Machine-learning estimates, not calculations

Ta2C (0001) on La2Pd2O5 (110) by surrogate r²SCAN+rVV10 (remark: this method failed a lab check: work of separation) → work of separation per unit area 3.31 J m⁻²
Ni3N (11-21) on tetragonal YSi2 (001) by surrogate r²SCAN+rVV10 → work of separation per unit area 3.52 J m⁻²
HfMo2 (100) on Cu6Sn5 (001) by surrogate r²SCAN+rVV10 → work of separation per unit area 3.63 J m⁻²
CeO2 (110) on ZnO (11-20) by surrogate r²SCAN+rVV10 → work of separation per unit area 1.09 J m⁻²
Pm-3m TiRu(100) on Im-3m Li(110) by surrogate r²SCAN+rVV10 → work of separation per unit area 2.57 J m⁻²
TaAs (101) on RbLuS2 (0001) by surrogate r²SCAN+rVV10 (remark: this method failed a lab check: work of separation) → work of separation per unit area 0.48 J m⁻²
AlB2 (0001) on BaMg2Sb2 (0001) by surrogate r²SCAN+rVV10 (remark: this method failed a lab check: work of separation) → work of separation per unit area 1.01 J m⁻²
HoS (100) on K3OI (100) by surrogate r²SCAN+rVV10 (remark: this method failed a lab check: work of separation) → work of separation per unit area 1.36 J m⁻²
MgI2 (0001) on BiF3 (101) by surrogate r²SCAN+rVV10 → work of separation per unit area 0.21 J m⁻²
hexagonal MoS2 (0001) on YFeO3 (110) by surrogate r²SCAN+rVV10 → work of separation per unit area 0.45 J m⁻²
ZrB2 (10-11) on MgH2 (110) by surrogate r²SCAN+rVV10 (remark: this method failed a lab check: work of separation) → work of separation per unit area 1.6 J m⁻²
CaCO3 (10-14) on LaCuOSe (101) by surrogate r²SCAN+rVV10 → work of separation per unit area 0.85 J m⁻²
Zr2Se (110) on PdCu3 (110) by surrogate r²SCAN+rVV10 → work of separation per unit area 3.56 J m⁻²
Mo5Ge3 (100) on hexagonal GaN (10-10) by surrogate r²SCAN+rVV10 (remark: this method failed a lab check: work of separation) → work of separation per unit area 1.68 J m⁻²
R-3m PtCoO2(01-12) on P63/mmc Ti2InN(10-10) by surrogate r²SCAN+rVV10 → work of separation per unit area 2.26 J m⁻²
Gd2BiO2 (101) on Cd (0001) by surrogate r²SCAN+rVV10 → work of separation per unit area 0.7 J m⁻²
Cmcm Zr3AlN(021) on C2/m Ta2Te3(20-1) by surrogate r²SCAN+rVV10 → work of separation per unit area 1.72 J m⁻²
NbRh3 (100) on TiSi2 (111) (Fddd) by surrogate r²SCAN+rVV10 → work of separation per unit area 4.71 J m⁻²
Mg (10-11) on NiS (10-11) by surrogate r²SCAN+rVV10 → work of separation per unit area 1.95 J m⁻²
Pm-3n Cr3Si(100) on F-43m SiC(100) by surrogate r²SCAN+rVV10 (remark: this method failed a lab check: work of separation) → work of separation per unit area 5.71 J m⁻²
Pm-3m ScPt3(100) on P63/mmc CuAlO2(10-10) by surrogate r²SCAN+rVV10 (remark: this method failed a lab check: work of separation) → work of separation per unit area 1.73 J m⁻²
V(110) on SrF2(110) (fluorite structure) by surrogate r²SCAN+rVV10 (remark: this method failed a lab check: a work of adhesion's change between two substrates) → interface separation energy 0.84 J m⁻²
YGa2 (10-11) on Xe (100) by surrogate r²SCAN+rVV10 (remark: this method failed a lab check: work of separation) → work of separation per unit area 0.22 J m⁻²
NiB (110) on ScAl3 (100) by surrogate r²SCAN+rVV10 → work of separation per unit area 3.8 J m⁻²
P63/mmc Ti3SiC2(0001) on P63/mmc NbSe2(0001) by surrogate r²SCAN+rVV10 → work of separation per unit area 3.34 J m⁻²
Hf (0001) on YPO4 (110) by surrogate r²SCAN+rVV10 (remark: this method failed a lab check: work of separation) → work of separation per unit area 1.52 J m⁻²
Pd3Sn (100) on MnIr (101) by surrogate r²SCAN+rVV10 → work of separation per unit area 3.96 J m⁻²
Re (0001) on La2O3 (0001) (A-type sesquioxide structure) by surrogate r²SCAN+rVV10 (remark: this method failed a lab check: a work of adhesion's change between two substrates) → interface separation energy 1.41 J m⁻²
cubic GaN (110) on LaTaO4 (001) by surrogate r²SCAN+rVV10 → work of separation per unit area 1.28 J m⁻²
FeP2 (010) on CsICl2 (01-12) by surrogate r²SCAN+rVV10 → work of separation per unit area 0.46 J m⁻²
NbP (001) on MnSe (100) by surrogate r²SCAN+rVV10 (remark: this method failed a lab check: work of separation) → work of separation per unit area 2.24 J m⁻²
NdPt2 (111) on CaAg (010) by surrogate r²SCAN+rVV10 → work of separation per unit area 2.1 J m⁻²